Every entry in this file is a machine-learned estimate of what the listed functional would return, not a calculated or measured result. Some random noise has been added.

The surrogate HSE06 prediction for the neutral binding energy (referenced to the two isolated neutral defects, positive if pairing is favoured) of an interstitial Ni atom paired with Be at a site normally held by Y at nearest-neighbour distance in Y2O3 is 5.1 eV.
Entry for an extra Au atom between lattice sites at the buried interface of amorphous Lu0.8Nb0.2O1.7-covered Ge(001) (remark: an idealized interface; a learned potential made the glass): surrogate r2SCAN segregation energy (negative when the best interface site is more stable than a site inside the semiconductor) = -1.5 eV.
Method: surrogate HSE06; property: pair dissociation energy (energy needed to split the neutral pair into isolated neutral defects); structure: Ag substituting for Si next to the Pd-on-Si substitution in SiGe, ordered as zinc blende (the real alloy is random); value: 0.5 eV.
Surrogate HSE06 | interstitial vanadium held at a vacancy whose nearest neighbours include four B in germanium (remark: all defects neutral) | stepwise interstitial binding energy | 4.5 eV
Checked the surrogate HSE06 pair binding energy for the nearest-neighbour pair of one Zn atom in place of a host Si atom and a single Ag atom replacing Ge in SiGe, ordered as zinc blende (the real alloy is random) (remark: all defects neutral) and got 0.8 eV.
Density functional theory with surrogate HSE06 puts the neutral-pair binding energy for a defect pair in Si (Fd-3m) with Se on a host lattice site next to Zr at an interstitial site at 1.0 eV.
Surrogate HSE06 binding energy (cost of moving the two defects far apart, all species neutral) for SiGe containing the In_Ge substitutional defect and Li on the Si sublattice as nearest neighbours: about 1.5 eV.
Checked the surrogate HSE06 neutral complex binding energy for a defect pair in zinc-blende InP with substitutional C on the P site next to the Pd interstitial and got 0.8 eV.
For a single B interstitial directly beside the As_Zn substitutional defect in ZnS (F-43m), the surrogate HSE06 neutral-pair binding energy (positive when the pair is more stable than its separate neutral parts) is 3.1 eV.
Within the surrogate r2SCAN approximation, the dopant segregation energy (positive if the dopant prefers the semiconductor interior to every interface site) for the S interstitial at the plane of contact between amorphous ScTaO4 and SiGe(001) (remark: an idealized interface; a learned potential made the glass) takes the value -2.2 eV.
In this work, the relaxed interfacial work of separation for Nb(110) in contact with Ti-ended 211 MAX-type Ti2AlN(0001) across an interface containing B at a dose of 2.6e14 cm^-2 (remark: this method has passed no lab check, and failed one on pairs that react) at the surrogate r2SCAN+rVV10 level is 5.3 J/m2.
